# Predictions of a model fitted to DFT for materials that may not exist

## Ge<sub>0.53125</sub>Si<sub>0.46875</sub>/In<sub>0.3125</sub>Al<sub>0.6875</sub>As<sub>0.875</sub>P<sub>0.125</sub> heterostructure, strained to Si (001)
ML-HSE06 + SOC results
remark: this method failed a lab check
valence-band edge of Si<sub>0.46875</sub>Ge<sub>0.53125</sub> above that of In<sub>0.3125</sub>Al<sub>0.6875</sub>As<sub>0.875</sub>P<sub>0.125</sub>: 0.38 eV